Estimates for ideal, clean interfaces

{"compound": "R-3m Cs2O(10-14) on I4/m Ba2CaWO6(110)", "method": "ML-r2SCAN+rVV10", "work of separation [J/m^2]": 1.6}
{"compound": "L10 NbIr (101) on top of trigonal Hf₂N₂S (0001)", "method": "ML-r2SCAN+rVV10", "remark": "this method failed a lab check: work of separation", "work of separation [J/m^2]": 2.5}
{"compound": "Ama2 Sr2SnS4(100) on P2/c ScTaO4(110)", "method": "ML-r2SCAN+rVV10", "work of separation [J/m^2]": 0.8}
{"compound": "TiO₂ (100) [P4₂/mnm] on top of chalcopyrite AgAlTe₂ (110)", "method": "ML-r2SCAN+rVV10", "work of separation [J/m^2]": 0.7}
{"compound": "tetragonal Ta₂Se (001) on top of tetragonal Ti₅Si₄ (101)", "method": "ML-r2SCAN+rVV10", "work of separation [J/m^2]": 1.1}
{"compound": "MAX-phase Ti₂AlN (0001) on top of trigonal Ti₆O (0001)", "method": "ML-r2SCAN+rVV10", "work of separation [J/m^2]": 4.9}
{"compound": "WC-type ZrTe (10-11) on top of hexagonal WB₂ (0001)", "method": "ML-r2SCAN+rVV10", "work of separation [J/m^2]": 3.5}
{"compound": "loellingite FeAs₂ (101) on top of hexagonal SrCuAs (10-10)", "method": "ML-r2SCAN+rVV10", "work of separation [J/m^2]": 1.2}
{"compound": "B2 YAg (100) on top of monoclinic TaON (100)", "method": "ML-r2SCAN+rVV10", "remark": "this method failed a lab check: work of separation", "work of separation [J/m^2]": 3.4}
{"compound": "bcc Ta (110) on top of orthorhombic CaBr₂ (010)", "method": "ML-r2SCAN+rVV10", "remark": "this method failed a lab check: work of separation", "work of separation [J/m^2]": 0.7}
{"compound": "orthorhombic LaRh (010) on top of ilmenite-type CaSnO₃ (0001)", "method": "ML-r2SCAN+rVV10", "remark": "this method failed a lab check: work of separation", "work of separation [J/m^2]": 1.1}
{"compound": "tetragonal NbP (001) on top of orthorhombic HfSi (110)", "method": "ML-r2SCAN+rVV10", "work of separation [J/m^2]": 3.5}